Estimated by a model fitted to DFT

formula; functional; work of separation [J m-2]
ZrRu(110) on a Rh(110) substrate; ML-r2SCAN+rVV10; 4.98
PtSb(10-10) on a Nb2GaC(0001) substrate; ML-r2SCAN+rVV10; 3.32